Estimated by a model fitted to DFT

NbAs (101) on a SrGd2O4 (100) substrate was studied in surrogate r²SCAN+rVV10 (remark: this method failed a lab check: work of separation), where its separation work equals 1.19 J m-2.
body-centered cubic W (110) on a Ba3W2O9 (01-12) substrate was studied in surrogate r²SCAN+rVV10 (remark: this method failed a lab check: work of separation), where its separation work equals 0.94 J m-2.
TaP (101) on a Pt2Ge3 (100) substrate was studied in surrogate r²SCAN+rVV10, where its separation work equals 3.39 J m-2.
Al (100) on an YMg (110) substrate was studied in surrogate r²SCAN+rVV10, where its separation work equals 2.27 J m-2.
ZrN (100) on a V3Ge (110) substrate was studied in surrogate r²SCAN+rVV10, where its separation work equals 3.87 J m-2.
LaPd3 (100) on a Nb (100) substrate was studied in surrogate r²SCAN+rVV10, where its separation work equals 4.41 J m-2.
Within surrogate r²SCAN+rVV10, AuZn (111) on an AlSb (111)A substrate (remark: this method failed a lab check: work of separation) is found to have a separation work of 1.66 J m-2.
Within surrogate r²SCAN+rVV10, TiAl (101) on a trigonal SiO2 (01-11) substrate (remark: this method failed a lab check: work of separation) is found to have a separation work of 2.21 J m-2.
Ta2B (001) on a SrHBr (001) substrate was studied in surrogate r²SCAN+rVV10 (remark: this method failed a lab check: work of separation), where its separation work equals 0.56 J m-2.
Within surrogate r²SCAN+rVV10, Pnma HfSi(110) on P-6m2 WC(10-11) is found to have a separation work of 3.6 J m-2.
ScSe (100) on a Hf3Te2 (001) substrate was studied in surrogate r²SCAN+rVV10, where its separation work equals 0.61 J m-2.
Within surrogate r²SCAN+rVV10, Cu (001) on calcite-type CaCO3 (10−14) (remark: this method failed a lab check: a work of adhesion's change between two substrates) is found to have an ideal work of separation (W_sep) of 0.69 J m-2.
Within surrogate r²SCAN+rVV10, TiSi (210) on a Ti6Ge5 (110) substrate is found to have a separation work of 3.01 J m-2.
Within surrogate r²SCAN+rVV10, PbSe (110) on a hexagonal CdSe (11-20) substrate is found to have a separation work of 0.41 J m-2.
InP (111)B on a Ge4As2Te7 (0001) substrate was studied in surrogate r²SCAN+rVV10, where its separation work equals 0.37 J m-2.
cubic C (100) on a RuS2 (100) substrate was studied in surrogate r²SCAN+rVV10, where its separation work equals 3.33 J m-2.
Within surrogate r²SCAN+rVV10, Rh (111) on an InP (111)B substrate (remark: this method failed a lab check: work of separation) is found to have a separation work of 3.7 J m-2.
Within surrogate r²SCAN+rVV10, Rb2PtCl6 (111) on a SrGa2Te4 (010) substrate is found to have a separation work of 0.43 J m-2.
Within surrogate r²SCAN+rVV10, P21/m PbTi3O7(001) on R-3m RbLaS2(0001) is found to have a separation work of 0.38 J m-2.
Within surrogate r²SCAN+rVV10, Y2C (10-14) on a HfW2 (100) substrate is found to have a separation work of 3.17 J m-2.
Within surrogate r²SCAN+rVV10, CrB (010) on a ZnGa2O4 (100) substrate (remark: this method failed a lab check: work of separation) is found to have a separation work of 2.96 J m-2.
PdHg (101) on an YOF (0001) substrate was studied in surrogate r²SCAN+rVV10 (remark: this method failed a lab check: work of separation), where its separation work equals 0.36 J m-2.
WP2 (021) on a Mg (10-10) substrate was studied in surrogate r²SCAN+rVV10, where its separation work equals 1.81 J m-2.
Within surrogate r²SCAN+rVV10, Au (100) on an AlSb (100) substrate (remark: this method failed a lab check: work of separation) is found to have a separation work of 1.85 J m-2.